Approximate values from a learned model for known or invented materials.

| crystal | symmetry | method | Re ε$_{r}$ at 633 nm wavelength |
|---|---|---|---|
| Sc$_{3}$MnAl$_{3}$Ge$_{2}$ | #189 | ML-r2SCAN | 7.4 |
| ScZr$_{5}$Au$_{6}$ | #139 | ML-r2SCAN | -4.3 |
| Ta2RhAl6 | C2/m | ML-r2SCAN | 8.1 |
| PdAuZn$_{6}$ | #148 | ML-r2SCAN | -12.3 |
| Y$_{2}$Pd$_{4}$GeAs$_{3}$ | #115 | ML-r2SCAN | -0.3 |
| La$_{4}$PbTe$_{2}$O | #10 | ML-r²SCAN+rVV10 | 4.6 |
| ZrSc$_{14}$Nb | #65 | ML-r2SCAN | -2.8 |
| ZrRhPd | #62 | ML-r2SCAN | 9.7 |
| Tl$_{2}$AgCu$_{2}$Te$_{6}$ | #12 | ML-r²SCAN+U+rVV10 | -1.1 |
| ScCaRhCu | F-43m | ML-r2SCAN | -5.3 |
| Ba$_{3}$Ga$_{13}$Ag$_{6}$Ir$_{6}$Pd$_{3}$ | #164 | ML-r2SCAN | -3.3 |
| V$_{6}$AuGa | #200 | ML-r2SCAN | -0.2 |
| SrTi9Pd3 | C2/m | ML-r2SCAN | -3.3 |
| Pd$_{6}$Ru$_{2}$Al | #71 | ML-r2SCAN | -16.5 |
| BaMgSi | #187 | ML-r2SCAN | 6.9 |
| Sc$_{2}$Ti$_{5}$WN$_{8}$ | #139 | ML-r2SCAN | -9.9 |
| YZr3Ir4 | R3m | ML-r2SCAN | 1.5 |
| Zr$_{3}$Ru$_{4}$Ga | #166 | ML-r2SCAN | 13.3 |
| Ba$_{3}$La$_{9}$Ag$_{2}$As$_{12}$Ir$_{4}$ | #12 | ML-r²SCAN+rVV10 | 8.9 |
| HfZr$_{2}$B$_{6}$ | #166 | ML-r2SCAN | 3.9 |
| Ho$_{2}$ZnIn$_{3}$ | #156 | ML-r2SCAN | 4.3 |
| Sc4Ni5Sn6 | R3m | ML-r2SCAN | 7.0 |
| Ti$_{11}$V$_{6}$In$_{3}$Cu$_{3}$Pd$_{4}$ | #9 | ML-r2SCAN | 0.6 |
| TaNiRhAu | #119 | ML-r2SCAN | 12.9 |